Surrogate-model predictions

monoclinic HfO2, silver atom occupying a hafnium site next to substitutional manganese on the hafnium sublattice | ML-estimated HSE06 (remark: shallow levels aren't counted) | thermodynamic 0/-1 level above the valence band: 1.18 eV
Al2O3 [R-3c], As_Al-V_Al pair carrying total charge -1, corundum | estimated r2SCAN | activation energy for migration: 2.52 eV